Within ML-r²SCAN+U, Ac₂YFe₃F₁₈ in Fm3̄m is found to have a mean electron mass of 37 electron masses.
Within ML-r²SCAN+rVV10, Li2In3Si2Sb in Imm2 is found to have a mean electron mass of 0.152 electron masses.
Within ML-HSE06 with spin-orbit coupling where it matters, ZnMgSi₂N₄ in Pmc2₁ is found to have a mean electron mass of 0.36 electron masses.
Within ML-r²SCAN+rVV10, Ca₃PI₃ in I4₁32 is found to have a mean electron mass of 0.61 electron masses.
AcMo(PO₄)₂ in Fdd2 was studied in ML-DFT-r2SCAN, where its mean electron mass equals 6.8 electron masses.
C₁₆H₁₃CuCaN₂P in I4/m was studied in ML-r²SCAN+rVV10, where its mean electron mass equals 6.6 electron masses.
CsMnOsO3 in C2/m was studied in ML-DFT-r2SCAN, where its mean electron mass equals 3.6 electron masses.
Y2Fe3Se5S2 in R3 was studied in ML-r²SCAN+rVV10, where its mean electron mass equals 4.8 electron masses.
Within ML-DFT-r2SCAN, Al3In3Ag2Te4P4 in R3m is found to have a mean electron mass of 0.158 electron masses.
RbTlY₂S₄ in P6̄m2 was studied in ML-r²SCAN+rVV10, where its mean electron mass equals 0.90 electron masses.
Within ML-r²SCAN+U, SrTcF₆ in C2/m is found to have a mean electron mass of 11.2 electron masses.
KSrTaSe₄ in P2₁/m was studied in ML-r²SCAN+rVV10, where its mean electron mass equals 1.22 electron masses.
Within ML-DFT-r2SCAN, CaPtTeO₆ in P312 is found to have a mean electron mass of 2.25 electron masses.
Cl₅AuSi₂ in P6₃/mmc was studied in ML-r²SCAN+rVV10, where its mean electron mass equals 0.74 electron masses.
Within ML-r²SCAN+U, GdTi3Nb6In2O24 in P1 is found to have a mean electron mass of 4.6 electron masses.
C3H7CdCl2NO2 in P-1 was studied in ML-r²SCAN+rVV10, where its mean electron mass equals 1.12 electron masses.
Rb₅CsO₃ in P2/m was studied in ML-r²SCAN+rVV10, where its mean electron mass equals 0.43 electron masses.
Li₃Sc₂TiS₆ in P1̄ was studied in ML-DFT-r2SCAN, where its mean electron mass equals 1.08 electron masses.
SrFeH₄ in C2/c was studied in ML-r²SCAN+U, where its mean electron mass equals 1.47 electron masses.
Ba₈Sr₄As₆O₃ in R3̄ was studied in ML-r²SCAN+rVV10, where its mean electron mass equals 0.44 electron masses.
BiNbO4 in P21/m was studied in ML-DFT-r2SCAN, where its mean electron mass equals 1.36 electron masses.
Within ML-DFT-r2SCAN, Na₅SnSb₃ in P2₁/c is found to have a mean electron mass of 0.78 electron masses.
CsCeSiTe₄ in Pnma was studied in ML-r²SCAN+rVV10, where its mean electron mass equals 10.9 electron masses.
Mg₄Sc₂MnTe₃O₅ in R3̄m was studied in ML-DFT-r2SCAN, where its mean electron mass equals 1.71 electron masses.
Within ML-DFT-r2SCAN, BaCdS₂ in R3m is found to have a mean electron mass of 0.28 electron masses.
Within ML-r²SCAN+rVV10, Rb₂NbBr₅Cl in I4mm is found to have a mean electron mass of 1.67 electron masses.
LiSrFeH₆ in F4̄3m was studied in ML-DFT-r2SCAN, where its mean electron mass equals 3.1 electron masses.
Y₂ScTaO₇ in Imma was studied in ML-DFT-r2SCAN, where its mean electron mass equals 1.17 electron masses.
Within ML-DFT-r2SCAN, Cs₂Sc₂HfSe₆ in C2/m is found to have a mean electron mass of 0.73 electron masses.
YScCCl2 in P3m1 was studied in ML-r²SCAN+rVV10, where its mean electron mass equals 0.56 electron masses.
Within ML-DFT-r2SCAN, Tl₂PoTa₂O₇ in Imm2 is found to have a mean electron mass of 0.45 electron masses.
Ba₆N₂Te₃ in R3̄c was studied in ML-HSE06 with spin-orbit coupling where it matters, over all directions, where its mean electron mass equals 0.78 electron masses.